Estimated by a model fitted to DFT

Ba3P2O8 (0001) covered by potassium zinc fluoride (100) was studied in ML-estimated r2SCAN+rVV10, where its work of separation equals 0.51 J/m².